formula, space group, case, method, predicted electronic band gap of the surface [eV]
PaI4 (protactinium(IV) iodide), I41/amd, (112) face, ML-r2SCAN+rVV10, 0.58
lanthanum iron sulfide La2Fe2S5, Cmc21, (110) face, ML-r²SCAN, 0.53
thallium magnesium indium telluride TlMg2InTe4, I-42m, (100) face, ML-r2SCAN+rVV10, 1.44
rubidium cadmium bismuth phosphide Rb2CdBiP2, C2221, (010) face, ML-r2SCAN+rVV10, 0.46